Machine-learning estimates for possibly hypothetical materials.

| Compound | Symmetry | Theory | Static ε_r |
|---|---|---|---|
| B2TeO6 | R-3 | ML-r2SCAN+U, with HSE06's ε∞ | 6.26 |
| ZnTi2Ta2O10 | Fmm2, no. 42 | ML-r2SCAN | 55.2 |
| GaSi2C4P | P21/m, no. 11 | ML-r2SCANh | 10.6 |
| MgLa2SeO6 | C2/c, no. 15 | ML-r2SCAN+U and HSE06 | 24.2 |
| GdYC12N18 | Cmcm | ML-HSE06 | 5.12 |
| K7TlTe8Mo8O48 | P-1, no. 2 | ML-r2SCAN and HSE06 | 15.7 |
| IrInMnF6 | P312, no. 149 | ML-r2SCAN+U and HSE06 | 9.8 |
| Ga2Pt2O7 | P2/m, no. 10 | ML-PBE0 | 12.0 |
| Ba3SrV8O20 | Pbcn | ML-r2SCAN+U and HSE06 | 11.8 |
| GaScLa2O6 | P21/c, no. 14 | ML-r2SCAN+U, with HSE06's ε∞ | 26.7 |
| YbK3Si2O7 | P63/mcm, no. 193 | ML-r2SCAN | 8.3 |
| Al2NiInTe4 | I-4, no. 82 | ML-r2SCAN and r2SCAN+rVV10 | 12.5 |
| Sr4Y2ErGa2CuS12 | P-1 | ML-r2SCAN | 13.6 |
| Cs4PtS | P4/mmm | ML-r2SCAN+rVV10 | 9.1 |
| Gd2LuTaGeO9 | P212121 | ML-r2SCAN | 19.0 |
| Ca4Nb2CuMo2O14 | C2/m | ML-r2SCAN+U, with HSE06's ε∞ | 42.3 |
| IrBaIO6 | P1, no. 1 | ML-HSE06 | 10.7 |
| Nb3TeI7 | R3m, no. 160 | ML-r2SCAN and r2SCAN+rVV10 | 9.5 |
| ZnAgF5 | P-43m, no. 215 | ML-r2SCAN+U and HSE06 | 7.5 |
| FeB3O6 | Cc, no. 9 | ML-r2SCAN, with HSE06's ε∞ | 6.7 |
| Al2BeLa6CaS14 | C2/m, no. 12 | ML-r2SCAN | 18.5 |
| Mg2Hf3Ge2O12 | P-1 | ML-r2SCAN | 17.2 |
| VTaCa4O9 | Pm, no. 6 | ML-r2SCAN | 27.2 |
| TlKCs2O3 | C2/m, no. 12 | ML-r2SCAN and r2SCAN+rVV10 | 10.6 |
| K2BrClO6 | P21/c, no. 14 | ML-r2SCAN | 5.58 |
| NH4Co(HCO2)F2 | C2/c | ML-r2SCAN+U+rVV10 and HSE06 | 5.28 |
| Cs3Li2CuGeBi4Te10 | P3m1 | ML-r2SCAN+rVV10 | 56.7 |
| Hg2Mg2SSe3 | C2, no. 5 | ML-HSEsol | 11.5 |
| U3TeO6 | R-3 | ML-r2SCAN, with HSE06's ε∞ | 23.0 |
| La2K2Ge3O10 | I4/mmm, no. 139 | ML-r2SCAN | 16.7 |
| Bi5La3O12 | I213, no. 199 | ML-r2SCAN+U and HSE06 | 24.4 |
| Na2Sm2Ge2PbO9 | C2/m | ML-r2SCAN | 18.5 |